ZnZrP$_{2}$O$_{8}$ in I$\bar{4}$m2, No. 119 was studied in ML-r2SCANh, where its low-frequency dielectric constant equals 13.2.
Within ML-PBE0, MgCa5O6 in C2/m is found to have a low-frequency dielectric constant of 18.1.
Within ML-r2SCAN+U, with HSE06's ε∞, LuIn6BiO12 in P-1 is found to have a low-frequency dielectric constant of 18.3.
Ni$_{2}$CaSr$_{3}$Te$_{2}$O$_{12}$ in P1, No. 1 was studied in ML-r2SCAN+U and HSE06, where its low-frequency dielectric constant equals 14.6.
ZnHfV2O8 in I-4m2 was studied in ML-r2SCAN, where its low-frequency dielectric constant equals 20.0.
U$_{2}$V$_{2}$O$_{11}$ in P$\bar{1}$, No. 2 was studied in ML-r2SCAN, where its low-frequency dielectric constant equals 10.9.
SmRb$_{3}$As$_{2}$S$_{8}$ in P2$_{1}$, No. 4 was studied in ML-r2SCAN and r2SCAN+rVV10, where its low-frequency dielectric constant equals 8.1.
CeLiNaCl$_{6}$ in Cmc2$_{1}$, No. 36 was studied in ML-r2SCAN and r2SCAN+rVV10, where its low-frequency dielectric constant equals 8.3.
Within ML-r2SCAN, Be$_{5}$SrSe$_{6}$ in P2, No. 3 is found to have a low-frequency dielectric constant of 10.4.
Within ML-r2SCAN and r2SCAN+rVV10, GaRbSe$_{2}$ in I$\bar{4}$2m, No. 121 is found to have a low-frequency dielectric constant of 8.2.
Within ML-r2SCAN, CuCrO$_{4}$ (copper(II) chromate) in I4$_{1}$/amd, No. 141 is found to have a low-frequency dielectric constant of 11.9.
Within ML-r2SCAN and HSE06, Pt$_{3}$MnMg$_{2}$Sm$_{6}$O$_{18}$ in P$\bar{3}$, No. 147 is found to have a low-frequency dielectric constant of 18.0.
Within ML-r2SCAN, Mg$_{20}$Se$_{2}$S$_{3}$O$_{15}$ in P4$_{2}$/mmc, No. 131 is found to have a low-frequency dielectric constant of 12.5.
Within ML-r2SCANh, MoCa$_{2}$O$_{6}$ in C2/c, No. 15 is found to have a low-frequency dielectric constant of 10.9.
Within ML-r2SCAN+U, with HSE06's ε∞, Nd$_{2}$(HPO$_{3}$)$_{3}$·H$_{2}$O in P2$_{1}$/c, No. 14 is found to have a low-frequency dielectric constant of 7.2.
Within ML-r2SCAN, MoCa$_{2}$O$_{5}$ in I4mm, No. 107 is found to have a low-frequency dielectric constant of 8.7.